Crystal  Symmetry  Case  Functional  Remark  Result
Hg0.375Cd0.625S0.0625Se0.9375/Zn0.375Mg0.625Te on CdS0.5Te0.5(001)  -  -  ML-HSE06+SOC  this method failed a lab check  CBM of Zn$_{0.375}$Mg$_{0.625}$Te relative to Hg$_{0.375}$Cd$_{0.625}$S$_{0.0625}$Se$_{0.9375}$ 1.7 eV
Fe$_{3}$Cl$_{8}$·2H$_{2}$O  P$\bar{1}$  -  ML-HSE  -  electronic contribution to the dielectric constant 3.3
La$_{2}$Mn$_{5}$P$_{2}$N$_{6}$  P4/nmm  (100)-oriented surface  ML-r²SCAN  -  O adsorption energy (r2SCAN) -1.3 eV
ZnV2OTe2  I-4m2  (312) surface  ML-r2SCAN+rVV10  -  electron work function 4.2 eV
MgZnSe$_{2}$  Pna2$_{1}$  Zn-on-Se antisite defect, growth conditions most conducive to defect formation  ML-r2SCAN+rVV10 with HSE06 band edges  further charges may be stable  formation energy for E$_{F}$ in the middle of the band gap 2.9 eV
NiSbO(PO$_{4}$)  P6$_{3}$/mmc  300 K  ML-r2SCAN+U  -  phonon thermal conductivity of the isotopically pure crystal 3.0 W/m·K
Ba$_{3}$Zr$_{2}$TiO$_{9}$  Pbcn  -  ML-r²SCAN  -  r2SCAN-calculated ε$_{inf}$ 4.9
Cs$_{3}$Cr$_{3}$O$_{8}$  P$\bar{3}$m1  -  ML-HSE  -  estimated energy gap 3.0 eV
C$_{12}$H$_{10}$Cl$_{2}$N$_{2}$O$_{2}$  P$\bar{1}$  -  ML-r2SCAN+rVV10  -  effective mass of holes 6 m_0
Mo3Ti on amorphous HfSiO4  -  -  ML-r²SCAN  a learned potential made the glass; this method failed a lab check  Φ$_{m}$,eff 4.1 eV
V(110) on Ta3N5(011) (pseudobrookite structure)  -  -  ML-r2SCAN+rVV10 with HSE06 band edges  -  n-type SBH 0.2 eV
NdGaO$_{3}$(110)/monoclinic BiVO$_{4}$(010) heterojunction, coincidence cell 2  -  -  ML-r2SCAN+rVV10 with HSE06 band edges  4f levels left out  VBM of NdGaO$_{3}$ relative to BiVO$_{4}$ -0.3 eV